{"compound": "tetragonal Ag2InAlTe4 (silver indium aluminum telluride)", "space_group": "I-4, #82", "system": "point defect Vac_Te", "method": "ML-DD-RSH-CAM", "remark": "further charges may be stable", "transition level above valence band (0/-1) [eV]": 1.24}